Estimates for ideal, clean interfaces

Compound & Theory & Remark & Work of separation [J m⁻²] \\
\hline
Pm-3m YPd3(111) on I4/mcm CuAl2(110) & estimated r2SCAN+rVV10 & - & 3.2 \\
P63mc PbI2(0001) [4H polytype] on P63/mmc GaS(0001) & estimated r2SCAN+rVV10 & - & 0.1 \\
AlB2-type YSi$_2$(10$\bar{1}$1) grown on TiH$_2$(101) & estimated r2SCAN+rVV10 & - & 1.7 \\
Pnnm Pd2B(101) on P-6m2 MoC(11-20) & estimated r2SCAN+rVV10 & - & 4.1 \\
I4/mmm OsAl2(110) on I41/a BaMoO4(001) & estimated r2SCAN+rVV10 & - & 0.9 \\
Cr$_2$AlC(0001) grown on Cu$_2$GeS$_3$(010) & estimated r2SCAN+rVV10 & this method failed a lab check: work of separation & 3.4 \\
CoPt(100) grown on Y$_5$Ge$_3$(10$\bar{1}$0) & estimated r2SCAN+rVV10 & - & 3.7 \\
HfS$_2$(0001) grown on cubic C(111) & estimated r2SCAN+rVV10 & - & 2.1 \\
Ca$_3$BN$_3$(110) grown on ScPO$_4$(110) & estimated r2SCAN+rVV10 & - & 0.8 \\
Ni(111) grown on Ti$_5$Si$_3$(0001) & estimated r2SCAN+rVV10 & - & 4.4 \\
Pd$_4$Se(100) grown on LaPb$_3$(100) & estimated r2SCAN+rVV10 & - & 2.9 \\
Mo$_2$N(001) grown on BaNb$_7$O$_9$(001) & estimated r2SCAN+rVV10 & - & 2.8 \\